Machine-learning estimates for known or invented materials

| compound | symmetry | theory | remark | result |
|---|---|---|---|---|
| TiNiPb | P-4m2 | ML-GGA-PBEsol | - | predicted electronic band gap 0.17 eV |
| ThCu4Si3 | P4/mmm | ML-r²SCAN | - | r2SCAN plasma frequency 4.84 eV |
| a-SnInSe (atomic ratio Sn:In:Se = 24:20:56) | - | ML-r2SCAN with HSE06's shift | a learned potential made the glass; this method failed a lab check | predicted Tauc-plot optical bandgap 0.98 eV |
| a-Na–Ge–In–Si–O (21.1 at.% Na, 12.6 at.% Ge, 5.8 at.% In, 5.4 at.% Si and 55.2 at.% O) | - | ML-r²SCAN | a learned potential made the glass | total dielectric constant (electronic + ionic) 8.4 |
| aluminum arsenide–Ga0.75Al0.25As heterointerface on GaAs0.125P0.875(001) | - | ML-HSE06+SOC | this method failed a lab check | valence band step from Al0.25Ga0.75As to AlAs -0.45 eV |
| barium titanate–Sr0.5Pb0.5Hf0.75Sn0.25O3 heterointerface on BaTiO3(001) | - | an ML model of a dielectric-dependent hybrid+SOC | this method failed a lab check | valence band step from Sr0.5Pb0.5Hf0.75Sn0.25O3 to BaTiO3 -0.40 eV |
| Mg3TiP4O15 | P1 | ML-r²SCAN | - | ε_elec from r2SCAN 2.90 |
| calcium(111) on zircon-type yttrium orthovanadate (110) | - | ML-r2SCAN+rVV10 with HSE06 band edges | - | n-type SBH 0.26 eV |